ML-DFT (r2SCAN) predicts that the (10-1) surface plane of triclinic SiBi4Li3Mo8O32 in P-1, no. 2 has a surface energy γ of 0.45 J m⁻².

an ML model of a dielectric-dependent hybrid with spin–orbit coupling predicts that the NaTaO3/LaScO3 interface (substrate: SrZrO3(001)) (remark: this method failed a lab check) has a conduction band lineup (second layer measured from the first layer) of 2.16 eV.

an ML model of a dielectric-dependent hybrid with spin–orbit coupling predicts that the PbHfxTi1−xO3 (x = 0.25)/LaScO3 interface (substrate: Ba0.5Pb0.5Hf0.75Sn0.25O3(001)) (remark: this method failed a lab check) has a valence band lineup (first layer measured from the second layer) of 0.91 eV.

ML-HSE06 on a learned potential's paths predicts that V_{O} migration in monoclinic nickel molybdate (NiMoO4) in P2/c, no. 13 (ion charge: -2, path: the easiest) has an activation barrier for hopping of 1.11 eV.